Estimates from a network trained on simulations for real and hypothetical materials (not simulated directly)

formula	space group	case	functional	remark	result
C13H8AgF3N2O3S2	P-1	-	ML-r2SCAN+rVV10	-	formation energy from the elements -0.29 eV atom⁻¹
a-HfO2–crystalline Hf3TaN4 interface, with 2 interfacial O atoms per nm²	-	-	ML-DFT (r2SCAN)	a learned potential made the glass	ideal work of separation with unrelaxed surfaces 4.51 J m⁻²
In0.625Al0.0625Ga0.3125As/In0.5Al0.25Ga0.25As heterojunction grown on InP(001)	-	-	ML-HSE06 + spin-orbit coupling	this method failed a lab check	valence band offset of the first layer with respect to the second layer 0.13 eV
amorphous Si51Ge36Al13 oxide	-	-	ML-r2SCAN+rVV10	a learned potential made the glass	E_form -2.52 eV atom⁻¹
La2Fe12P7	Pm	(101) surface	ML-DFT (r2SCAN)	-	surface energy 1.39 J m⁻²
BaMgAsBr	R-3m	-	ML-r2SCAN+rVV10	-	formation energy from the elements -1.65 eV atom⁻¹
Mg4SnPb3O12	P-31c	-	ML-DFT (r2SCAN)	-	electron band mass 0.29 m₀
Be4BCl3F8	Amm2	-	ML-DFT (r2SCAN)	-	formation energy from the elements -2.90 eV atom⁻¹